Crystal	Space group	Theory	A^U
ZnNiP	P4/nmm	ML-DFT (r2SCAN)	0.29
Nd3AgSnS7	P63	ML-DFT (r2SCAN)	0.36